# Predictions of a model fitted to DFT for materials that may not exist

| Compound | Method | Remark | Barrier height Φ_Bn [eV] |
|---|---|---|---|
| Ca(110)/hexagonal BN(0001) | ML-r2SCAN+rVV10 with HSE06 band edges | this method failed a lab check | 0.89 |
| LaTe(100)/tetragonal HfO2(001) | ML-r2SCAN+rVV10 with HSE06 band edges | this method failed a lab check | 0.92 |
| TiSb2(112)/KSmS2(0001) | ML-r2SCAN+rVV10 with HSE06 band edges | this method failed a lab check; 4f levels left out | 2.87 |
| Na(110)/KCl(100) | ML-r2SCAN+rVV10 with HSE06 band edges | this method failed a lab check | 1.16 |